Calculated results with some random noise added

With approximate HSE06, we obtain for Al on Hf's site next to Lu on Hf's site in monoclinic HfO2 (space group P21/c) (remark: the host may rearrange around Al_Hf–Lu_Hf(0)) an association energy (isolated defects minus complex) for (Al$_{\mathrm{Hf}}$–Lu$_{\mathrm{Hf}}$)$^{0}$ formed from Al$_{\mathrm{Hf}}^{0}$ + Lu$_{\mathrm{Hf}}^{0}$ of 1.38 eV.